# A fitted model's guesses for materials that may not exist

Calculations on In0.5Al0.125Ga0.375As/In0.1875Al0.8125As0.6875Sb0.3125 on GaAs(110) with ML-HSE06+SOC (remark: this method failed a lab check) yield a conduction band discontinuity ΔEc (positive if higher in In0.1875Al0.8125As0.6875Sb0.3125) of 0.17 eV. Calculations on Si1−xGex (x = 0.0625)/Si on a (110) ZnSe0.9375Te0.0625 substrate with ML-HSE06+SOC (remark: this method failed a lab check) yield a conduction band discontinuity ΔEc (positive if higher in Si) of 0.00 eV. Calculations on InxGa1−xAs (x = 0.125)/InxAl1−xAs (x = 0.25) on a (001) GaAs substrate with ML-HSE06+SOC (remark: this method failed a lab check) yield a conduction band discontinuity ΔEc (positive if higher in In0.25Al0.75As) of 0.32 eV. Calculations on Mg0.1875Zn0.8125O/Cd0.25Zn0.75O on AlN(0001) with ML-HSE06+SOC (remark: this method failed a lab check) yield a conduction band discontinuity ΔEc (positive if higher in Cd0.25Zn0.75O) of -0.83 eV. Calculations on In0.875Ga0.125As0.875P0.125/In0.375Al0.625As0.4375Sb0.5625 on a (001) In0.5Al0.5P substrate with ML-HSE06+SOC (remark: this method failed a lab check) yield a conduction band discontinuity ΔEc (positive if higher in In0.375Al0.625As0.4375Sb0.5625) of 0.70 eV. With ML-HSE06+SOC, we obtain for Si1−xGex (x = 0.40625)/Si1−xGex (x = 0.6875) on a (110) Ge substrate (remark: this method failed a lab check) a conduction band discontinuity ΔEc (positive if higher in Si0.3125Ge0.6875) of 0.16 eV. Calculations on HgxCd1−xS (x = 0.6875)/InxAl1−xP (x = 0.25) on a (001) InP substrate with ML-HSE06+SOC (remark: this method failed a lab check) yield a conduction band discontinuity ΔEc (positive if higher in In0.25Al0.75P) of 1.06 eV. Calculations on InxGa1−xAs (x = 0.6875)/CdS on a (001) InP substrate with ML-HSE06+SOC (remark: this method failed a lab check) yield a conduction band discontinuity ΔEc (positive if higher in CdS) of 0.19 eV.